Task: estimate the ML-r2SCAN+rVV10 result for RbAs (P212121).
Answer: elastic constant (C12) 12 GPa

Task: estimate the ML-r2SCAN meta-GGA result for Ca$_5$As$_2$OS (Cmc2$_1$).
Answer: elastic constant (C12) 29 GPa

Q: What does ML-r2SCAN+rVV10 give for ZnTcO$_3$F$_3$ (P$\bar{3}$m1)?
A: The elastic constant (C12) is 45 GPa.

Task: estimate the ML-r2SCAN meta-GGA result for Li$_2$AuGa (F$\bar{4}$3m).
Answer: elastic constant (C12) 61 GPa

Q: What does ML-r2SCAN meta-GGA give for InNi6Pd14Au2 (C2/m)?
A: The elastic constant (C12) is 144 GPa.

Task: estimate the ML-r2SCAN+rVV10 result for Pa2InSn2Se14 (Pm).
Answer: elastic constant (C12) 16 GPa

Q: What does ML-r2SCAN meta-GGA give for AgAl2S4 (P-42m)?
A: The elastic constant (C12) is 46 GPa.

Q: What does ML-r2SCAN meta-GGA give for ordered Mg$_{0.75}$Zn$_{0.25}$Nb$_2$Ir$_2$ (I4/mmm)?
A: The elastic constant (C12) is 145 GPa.

Task: estimate the ML-r2SCAN meta-GGA result for La$_3$Al$_{11}$ (Immm).
Answer: elastic constant (C12) 45 GPa

Q: What does ML-r2SCAN meta-GGA give for ordered ScHf$_{0.5}$Ti$_{0.5}$C$_2$ (P2/m)?
A: The elastic constant (C12) is 109 GPa.

Q: What does ML-r2SCAN meta-GGA give for Zr$_6$RhIn (R$\bar{3}$)?
A: The elastic constant (C12) is 81 GPa.

Task: estimate the ML-r2SCAN meta-GGA result for La$_2$Zr$_3$InAl$_4$ (P$\bar{4}$m2).
Answer: elastic constant (C12) 57 GPa

Task: estimate the ML-r2SCAN+rVV10 result for Ca$_3$Zn$_3$Sb$_4$ (I$\bar{4}$3d).
Answer: elastic constant (C12) 29 GPa

Q: What does ML-r2SCAN meta-GGA give for BaPt$_2$SnSb (P2$_1$/m)?
A: The elastic constant (C12) is 60 GPa.

Task: estimate the ML-r2SCAN meta-GGA result for MnRu$_3$Ge$_8$ (P4/mmm).
Answer: elastic constant (C12) 82 GPa

Q: What does ML-r2SCAN meta-GGA give for RhIr$_3$Be$_4$ (I4/mmm)?
A: The elastic constant (C12) is 151 GPa.

Task: estimate the ML-r2SCAN meta-GGA result for BaAu$_4$Bi (F$\bar{4}$3m).
Answer: elastic constant (C12) 79 GPa

Q: What does ML-r2SCAN meta-GGA give for Ir$_2$AgPd$_3$ (P4/mmm)?
A: The elastic constant (C12) is 115 GPa.

Q: What does ML-r2SCAN+rVV10 give for SrGe$_{24}$Te$_{23}$S$_3$ (C2/c)?
A: The elastic constant (C12) is 17 GPa.

Task: estimate the ML-r2SCAN meta-GGA result for Cu2NiBS4 (I-42m).
Answer: elastic constant (C12) 82 GPa

Task: estimate the ML-r2SCAN+rVV10 result for AgAlTe$_2$ (R$\bar{3}$m).
Answer: elastic constant (C12) 38 GPa

Task: estimate the ML-r2SCAN+rVV10 result for H$_{27}$WC$_{21}$N$_9$O$_9$ (P2$_1$).
Answer: elastic constant (C12) 10 GPa

Q: What does ML-r2SCAN meta-GGA give for ZnCd$_5$Te$_3$O$_3$ (P2$_1$/c)?
A: The elastic constant (C12) is 45 GPa.

Q: What does ML-r2SCAN meta-GGA give for Y$_3$Au$_2$Sn$_4$ (C2/m)?
A: The elastic constant (C12) is 63 GPa.

Task: estimate the ML-r2SCAN meta-GGA result for La$_5$RuPt$_4$ (P4/mmm).
Answer: elastic constant (C12) 73 GPa

Q: What does ML-r2SCAN meta-GGA give for GdAlCO (P6$_3$mc)?
A: The elastic constant (C12) is 93 GPa.

Task: estimate the ML-r2SCAN meta-GGA result for Ca$_{15}$In$_4$Ga$_3$Sn$_2$ (I4/mcm).
Answer: elastic constant (C12) 20 GPa

Q: What does ML-r2SCAN+rVV10 give for In$_4$AsTe$_3$ (I4/mmm)?
A: The elastic constant (C12) is 36 GPa.

Q: What does ML-r2SCAN meta-GGA give for BiNb$_2$Pt$_3$ (F$\bar{4}$3m)?
A: The elastic constant (C12) is 158 GPa.

Q: What does ML-r2SCAN meta-GGA give for Zr$_6$Rh$_5$Au (Immm)?
A: The elastic constant (C12) is 148 GPa.

Q: What does ML-r2SCAN meta-GGA give for YCoGa (P$\bar{6}$2m)?
A: The elastic constant (C12) is 53 GPa.

Q: What does ML-r2SCAN meta-GGA give for Y$_2$C$_2$O (C2/c)?
A: The elastic constant (C12) is 70 GPa.